None of the values below was calculated or measured; each is a machine-learned estimate of what the named method would yield. Some random noise has been added.

Checked the surrogate r2SCAN+rVV10 relaxed work of adhesion for the Bi(0001)/Sc-ended aluminium diboride-type ScB2(0001) interface with a sheet density of 1.3e15 Mg atoms per cm² (remark: this method has passed no lab check, and failed one on pairs that react) and got 0.78 J/m².
The surrogate r2SCAN+rVV10 result for the impurity-modified work of separation of Cu(111) in contact with Sr-ended SrZrO3(101) (orthorhombic perovskite structure) across an interface containing P impurities at 1.2e15 cm⁻² (remark: this method failed a lab check: a work of adhesion's change between two substrates) is 0.67 J/m².
For reference, the surrogate r2SCAN+rVV10 work of separation (relaxed separated slabs minus the joined interface, per unit area, with the impurity on its preferred side) for a layer of TiN(001) on a substrate of Al-ended 211 MAX-type Ti2AlC(0001) with F at a coverage of 0.55 ML sandwiched between them (remark: this method has passed no lab check, and failed one on pairs that react) is 1.4 J/m2.
Note that the surrogate r2SCAN relaxed separation energy per unit area for an overlayer of Ru(0001) on Ni2B(101) (CuAl2 structure) with H at 4.7 atoms per nm² at the buried interface (remark: not checked against measurements) is 3.31 J/m².
Here the work of adhesion (energy per area to part the interface into relaxed surfaces, leaving the impurity where the energy is lower) for the Nb(110)/MgTiO3(10-14) (ilmenite structure) boundary decorated with C at a dose of 1.1e15 cm^-2 (remark: not checked against measurements) is given by surrogate r2SCAN as 0.23 J/m2.
Density functional theory with surrogate r2SCAN+rVV10 puts the work of separation for Pt(001) on Si2N2O(110) (sinoite structure) with 1/2 ML of H where the two meet (remark: this method failed its lab check) at 1.7 J/m2.
For the Mg(0001)-on-FeB-type TiB(101) interface carrying Cr at 4.3 atoms per nm² (remark: not checked against measurements), we find the surrogate r2SCAN interfacial work of separation (both surfaces relaxed, impurity retained by the one that binds it more strongly) to be about 2.5 J/m2.
